At the ML-HSE06 on a learned potential's paths level, vacancy-mediated sodium self-diffusion in Na₂SeO₃ (P2₁/c) (ion charge: 1, path: the easiest) shows an Em of 0.47 eV. At the ML-r2SCAN+rVV10 level, non-crystalline Ga₂₆Ge₁₃Se₆₁ (remark: a learned potential made the glass) shows a per-atom formation energy of -0.45 eV/atom.